Compound  Symmetry  Theory  Debye sound velocity vD [km s⁻¹]
Pt2GaSi  P21/m, monoclinic  ML-r2SCAN  2.57
AgYO2  R-3m, rhombohedral  ML-r2SCAN  2.57
La12ZnGa2Ge9  Pmm2  ML-r2SCAN  2.63
ordered Mg0.5Zn0.5TiCoIr  P-4m2, tetragonal  ML-r2SCAN  3.10